Surrogate-model predictions

ML-DFT (r2SCAN) predicts that a neutral O vacancy in Sr2Al2O5 [Ima2] (O-rich) has an energy of formation of 6.19 eV. ML-DFT-PBEsol predicts that a neutral missing O atom in Gd2GeO5 [I4/m] (at the O-rich extreme) has an energy of formation of 3.61 eV. ML-r2SCAN+rVV10 gives a neutral missing Te atom in ordered Mg0.8Cd0.2Te0.2Se0.8 [I-4m2] (at the Te-rich extreme) an energy of formation of 2.83 eV. ML-r2SCAN+rVV10 predicts that a neutral missing Se atom in ordered CdTe0.875Se0.125 [F-43m] (at the Se-rich extreme) has an energy of formation of 3.13 eV. ML-DFT (r2SCAN) predicts that a neutral missing Pd atom in HfPd2 [I4/mmm] (at the Pd-rich extreme) has an energy of formation of 1.97 eV. ML-DFT (r2SCAN) gives a neutral Te vacancy in NaBa2Sr2SiTe4 [I-4] (Te-rich) an energy of formation of 4.22 eV. ML-DFT (r2SCAN) predicts that a neutral Mg vacancy in AgMgF3 [R-3] (Mg-rich) has an energy of formation of 9.65 eV. ML-DFT (r2SCAN) gives a neutral missing Cr atom in CrSn2 [Fddd] (at the Cr-rich extreme) an energy of formation of 0.48 eV. ML-DFT (r2SCAN) predicts that a neutral missing In atom in In2MoO6 [Pbcn] (at the In-rich extreme) has an energy of formation of 7.92 eV. ML-DFT-PBEsol gives a neutral missing Ga atom in Y2GaN [P63/mmc] (at the Ga-rich extreme) an energy of formation of 1.71 eV. ML-DFT (r2SCAN) gives a neutral missing Sc atom in Sc6In2O [P6/mmm] (at the Sc-rich extreme) an energy of formation of 1.40 eV. ML-DFT (r2SCAN) predicts that a neutral H vacancy in C10H12I4N2Pb [P21/c] (H-rich) has an energy of formation of 1.84 eV.